Task: estimate the ML-r²SCAN with HSE06's shift result for amorphous Ge–Te–S (42 at.% Ge, 27 at.% Te and 31 at.% S) (remark: a learned potential made the glass; this method failed a lab check).
Answer: predicted Tauc gap energy E_T 0.8 eV

Q: What does ML-r²SCAN with HSE06's shift give for amorphous Hf51Co49 oxide (remark: a learned potential made the glass; this method failed a lab check)?
A: The predicted Tauc gap energy E_T is 4.1 eV.

Task: estimate the ML-r²SCAN with HSE06's shift result for amorphous Si0.69Zn0.2Ta0.11Ox (remark: a learned potential made the glass; this method failed a lab check).
Answer: predicted Tauc gap energy E_T 5.4 eV

Task: estimate the ML-r²SCAN with HSE06's shift result for amorphous Si72Y28 oxynitride with 33% N (remark: a learned potential made the glass; this method failed a lab check).
Answer: predicted Tauc gap energy E_T 5.0 eV